a-La14Sr9.5Hf8.3Nb6O62.2 / ML-r2SCAN+rVV10 (remark: a learned potential made the glass) / avg. bond length: 2.35 angstrom
Ti3MoGa2C2 [P3m1] / ML-r2SCAN meta-GGA / imaginary part of the dielectric constant due to interband transitions at 0.5 eV: 44
rhombohedral Al7Cu2Zr3 [#166] / ML-r2SCAN meta-GGA / C11: 244 GPa
tetragonal Pt3GaP [#99] / ML-r2SCAN meta-GGA / visible light transmission (VLT) through a 10 nm film: 22 %